Crystal	Symmetry	Case	Theory	Valence band maximum below the vacuum level [eV]
H$_{2}$SiF$_{6}$	Fm$\bar{3}$m	(331) surface plane, from the bulk band edges	ML-HSE	11.36